1. LaLiF₄ [No. 14]: ML-r²SCAN ε_∞ 2.48
2. Zn₀.₅Hg₀.₅S–Ga₀.₃₇₅In₀.₆₂₅P heterointerface on a (110) GaAs substrate: ML-HSE06+SOC (remark: this method failed a lab check) valence band offset E_v(Hg₀.₅Zn₀.₅S) − E_v(In₀.₆₂₅Ga₀.₃₇₅P) -0.60 eV
3. YSi₂ (yttrium disilicide) [No. 63]: ML-r²SCAN α_V/3 at 300 K 12.9 ×10⁻⁶ K⁻¹
4. ScUSi₂ [No. 55], Sc_Si–Si_Sc double antisite, charge: 0: ML-r²SCAN E_f (close antisite pair) 2.89 eV
5. Sr₄Zn₁₈P₉IrN₂₆ [No. 11]: ML-r2SCAN+rVV10 direction-averaged phonon thermal conductivity of the isotopically pure crystal at 300 K from the Boltzmann transport equation with r2SCAN 2.71 W/mK
6. AcHFBr [No. 160]: ML-r2SCAN+rVV10 m_e* 0.76 m0
7. GeAs₂Te₄ [No. 186]: ML-r²SCAN ε_∞ 31.7
8. Zr₃N₄ (trizirconium tetranitride) [No. 220], 300 K: ML-r²SCAN lattice thermal conductivity without isotope scattering 8.1 W/mK
9. SnCdRb₂TeSeS₂ [No. 8]: ML-r2SCANh ε_∞ 4.54
10. Ga₂Si [No. 64]: ML-r²SCAN predicted energy gap 0.00 eV
11. K₃LiC₂N₄ [No. 148]: ML-r²SCAN ε_∞ 2.61
12. RuTmPb₂O₆ [No. 166]: ML-r2SCAN and HSE06 static ε_r 61.4
13. Pt₂Sc₃Li₉C₆N₂ (101̄1) surface [No. 147]: ML-r²SCAN γ_surf 0.91 J/m^2
14. Np3Ge3Cl2 [C2/m], (100) surface: ML-r2SCAN+rVV10 work function 4.14 eV
15. AlP₀.₄₃₇₅As₀.₅₆₂₅–In₀.₁₈₇₅Ga₀.₈₁₂₅As₀.₄₃₇₅P₀.₅₆₂₅ heterointerface on a (001) AlAs₀.₂₅P₀.₇₅ substrate: ML-HSE06+SOC (remark: this method failed a lab check) conduction band offset E_c(In₀.₁₈₇₅Ga₀.₈₁₂₅As₀.₄₃₇₅P₀.₅₆₂₅) − E_c(AlAs₀.₅₆₂₅P₀.₄₃₇₅) 0.41 eV
16. Sn₅CaSe₆ [No. 12]: ML-r2SCAN+rVV10 m_e* 0.173 m0